Estimated by a model fitted to DFT

Q: What does estimated r2SCAN+rVV10 give for a film of cubic PrHg(111) on rhombohedral B13C2(0001)?
A: The ideal work of separation is 3.6 J/m2.

Task: estimate the estimated r2SCAN+rVV10 result for the Tl(0001)/C-terminated Ti3AlC(001) interface (remark: this method has passed no lab check, and failed one on pairs that react).
Answer: ideal work of separation 1.5 J/m2

Task: estimate the estimated r2SCAN+rVV10 result for a film of monoclinic MoO2(100) on trigonal AlPO4(10-10) (remark: this method failed a lab check: work of separation).
Answer: ideal work of separation 1.6 J/m2

Task: estimate the estimated r2SCAN+rVV10 result for a film of hexagonal NbSi2(0001) on hexagonal MoP(10-11).
Answer: ideal work of separation 4.2 J/m2

Q: What does estimated r2SCAN+rVV10 give for F-43m BeS(110) on Fm-3m HgF2(110)?
A: The ideal work of separation is 1.8 J/m2.

Task: estimate the estimated r2SCAN+rVV10 result for a film of cubic Si(111) on rhombohedral RbHoSe2(10-14).
Answer: ideal work of separation 1 J/m2

Q: What does estimated r2SCAN+rVV10 give for a film of orthorhombic Nb2B3(010) on cubic RbCl(100) (remark: this method failed a lab check: work of separation)?
A: The ideal work of separation is 0.4 J/m2.

Task: estimate the estimated r2SCAN+rVV10 result for a film of tetragonal MoO2(100) on rhombohedral CaCO3(10-14) (remark: this method failed a lab check: work of separation).
Answer: ideal work of separation 0.8 J/m2

Q: What does estimated r2SCAN+rVV10 give for Fm-3m LaSb(100) on F-43m YNiBi(110) (remark: this method failed a lab check: work of separation)?
A: The ideal work of separation is 1.2 J/m2.

Q: What does estimated r2SCAN+rVV10 give for a film of tetragonal ZrH2(112) on hexagonal Nb2AlC(10-10)?
A: The ideal work of separation is 1.7 J/m2.

Task: estimate the estimated r2SCAN+rVV10 result for a film of tetragonal YSi2(001) on tetragonal PbF4(001) (remark: this method failed a lab check: work of separation).
Answer: ideal work of separation 4.5 J/m2

Task: estimate the estimated r2SCAN+rVV10 result for P63/mmc Ta2GaC(0001) on Im-3m Li(100).
Answer: ideal work of separation 2.4 J/m2